At the ML-HSE06 hybrid DFT level, Cd4Te3S (Pmm2) shows a predicted band gap of 1.32 eV.
At the ML-HSE06 hybrid DFT level, LiTl2CeF6 (Fm-3m) shows a predicted band gap of 3.33 eV.
According to ML-DD-r2SCANH, HgWS2 (R3m) has a predicted band gap of 0.79 eV.
At the ML-GW (G₀W₀@r2SCAN) level, KScTi2O6 (R-3) shows a predicted band gap of 5.91 eV.
At the ML-HSE06 hybrid DFT level, C6H8Be2F6N4 (C2/c) shows a predicted band gap of 4.80 eV.
At the ML-HSE06 hybrid DFT level, Sc3Tl5Cu4Rh3S7 (P4/nmm) shows a predicted band gap of 0.00 eV.
According to ML-DD-RSH-CAM with spin-orbit coupling, Al5Sb4P (P21) has a predicted band gap of 1.69 eV.
According to ML-HSE06 hybrid DFT, Rb2BaSrCu2Se2F15 (P4mm) has a predicted band gap of 2.06 eV.
According to ML-GW (G₀W₀@r2SCAN), NaBa4B3N6 (P-1) has a predicted band gap of 3.66 eV.
At the ML-HSE06 hybrid DFT level, Cs2Li2GeO4 (Ibam) shows a predicted band gap of 5.54 eV.
According to ML-G0W0 with spin-orbit coupling, Ag2HgAsP (Cmc21) has a predicted band gap of 0.29 eV.
At the ML-HSE06+D3 level, Sc2HfO5 (Cmcm) shows a predicted band gap of 6.34 eV.